Estimates, from a fitted model

For each compound: ML-estimated thermal conductivity [W/(m K)]; ML-estimated characteristic Debye temperature [K]; ML-estimated modulus of compression [GPa]; ML-estimated average atomic volume [Å³ per atom]
PdCdGeS<sub>4</sub> [Fddd, no. 70], 2.07 230 36.6 22.3
Ni<sub>3</sub>Ga<sub>4</sub>Ca<sub>3</sub>, 25.4 310 68 19.09
Ga0.4In0.6S, 1.88 230 33.9 23.5
AlSe, 14.3 240 30.1 24.3
BeKSb, 8.6 280 31.2 27.5
TiBa<sub>3</sub>O<sub>5</sub>, 1.38 310 75 17.48
SrSnCrAs3, 1.91 230 52 23.1
Mg<sub>2</sub>Ge<sub>0.1</sub>Si<sub>0.9</sub>, 4.71 570 55 21.4
Sn<sub>2</sub>Al<sub>3</sub>F<sub>17</sub>, 5.3 440 32.5 12.17
CaAl<sub>2</sub>S<sub>3.6</sub>O<sub>0.4</sub>, 1.99 380 49.5 21.1
Ag<sub>5</sub>Ta<sub>3</sub>Na<sub>3</sub>RbSe<sub>12</sub>, 0.65 130 16.4 28.8
Ti<sub>2</sub>ScNaO<sub>6</sub>, 2.77 620 142 11.21
MnH4C2Cl2, 2.36 260 16.4 13.57
TlH<sub>7</sub>O<sub>4</sub>, 1.11 230 17.2 10.35
ZnAg2Se4Ge, 0.59 200 51 24.4
AsBrF8, 1.12 180 10.8 15.51
Cd3N2, 6.5 280 112 15.48
TiBa<sub>2</sub>Se<sub>2</sub>S<sub>2</sub>, 0.66 210 38.1 28.3
BiCoS, 3.30 290 100 18.26
Mg<sub>0.48</sub>Tm<sub>0.001</sub>Mo<sub>1.519</sub>O<sub>4</sub>, 4.32 520 152 11.40
Zn2GeS4, 3.53 320 53 21.1
Ni<sub>4</sub>HfSb<sub>2</sub>, 9.0 300 152 14.98
Cs2BeO2, 1.13 190 34.2 21.5
CsCdAs, 1.45 170 23.7 32.0